Machine-learning estimates, not calculations

| Crystal | Symmetry | System | Theory | Remark | Result |
|---|---|---|---|---|---|
| m-hafnium dioxide | - | niobium at the hafnium position neighboring iron at the hafnium position | surrogate HSE06 | shallow levels aren't counted | (0/1−) charge transition level above the VBM 3.05 eV |
| 3C-SiC | F-43m | Be on Si's site next to Zr on C's site | ML-estimated HSE06 | - | binding energy Eb (positive if bound) for (Be_{Si}-Zr_{C})[1+] from Be_{Si}[1−] + Zr_{C}[2+] 3.41 eV |
| α-quartz silicon(IV) oxide | - | rhenium at the silicon position neighboring carbon at the oxygen position | estimated HSE06 | - | binding energy Eb (positive if bound) for EF at the VBM -1.87 eV |
| corundum aluminium oxide | - | tantalum–vacancy pair moving on the aluminum sublattice, charge state -2 | surrogate HSE06 | - | migration barrier 2.64 eV |